{"compound": "Mg2GeO4", "space_group": "R3c", "system": "at 300 K", "method": "ML-r²SCAN", "isotopically pure lattice thermal conductivity [W/(m·K)]": 15.1}
{"compound": "TlIn3Te2O12", "space_group": "P4_2/mnm", "method": "ML-r²SCAN", "lattice contribution to the thermal conductivity at room temperature (directional average, single isotope per element, r2SCAN + BTE) [W/(m·K)]": 8.5}
{"compound": "La2(CN2)NF", "space_group": "Cmmm", "system": "at 300 K", "method": "ML-r²SCAN", "isotopically pure lattice thermal conductivity [W/(m·K)]": 3.5}
{"compound": "Rb2Ra3Ta2W2O15", "space_group": "P-3m1", "system": "temperature: 300", "method": "ML-r²SCAN", "lattice contribution to the thermal conductivity at room temperature (directional average, single isotope per element, r2SCAN + BTE) [W/(m·K)]": 2.21}
{"compound": "FeVP2O7", "space_group": "P1", "system": "temp. 300 K", "method": "ML-r²SCAN+U", "isotopically pure lattice thermal conductivity [W/(m·K)]": 4.3}
{"compound": "HgZnSiS4", "space_group": "I-4", "method": "ML-r²SCAN+rVV10", "lattice contribution to the thermal conductivity at room temperature (directional average, single isotope per element, r2SCAN + BTE) [W/(m·K)]": 2.40}
{"compound": "HgBeTe2", "space_group": "Pna2_1", "system": "temp. 300 K", "method": "ML-r²SCAN+rVV10", "isotopically pure lattice thermal conductivity [W/(m·K)]": 1.48}
{"compound": "In8Ga7Cu14Ag2BTe32", "space_group": "P-1", "system": "temperature: 300", "method": "ML-r²SCAN", "lattice contribution to the thermal conductivity at room temperature (directional average, single isotope per element, r2SCAN + BTE) [W/(m·K)]": 2.14}